| formula | space group | method | interband ε_2 at 3 eV |
|---|---|---|---|
| V2Co2HgO | R-3m, rhombohedral | ML-r²SCAN | 20 |
| Y2HfIn9 | P4/mmm, tetragonal | ML-r²SCAN | 13 |
| Pd2InBi2 | P2_1/m, monoclinic | ML-r²SCAN | 12 |
| Ca2Pt4CuMg3 | P-4m2, tetragonal | ML-r²SCAN | 10 |
| Cr2Fe3Co25Pd10 | P-6m2, hexagonal | ML-r²SCAN | 15 |
| V8Fe3B4C3 | P-6c2, hexagonal | ML-r²SCAN | 19 |
| Sc6Zr7 | R-3m, rhombohedral | ML-r²SCAN | 13 |
| IrPt3P4 | Pm | ML-r²SCAN | 17 |
| Ca2PtAu3Sn4 | P-4m2 | ML-r²SCAN | 12 |
| BaMgZn2Sb | I4mm, tetragonal | ML-r²SCAN | 15 |
| Pd2Rh3Ag | P-3m1 | ML-r²SCAN | 12 |
| Na3Ba(O2)4 | I4/mmm, tetragonal | ML-r²SCAN | 0.25 |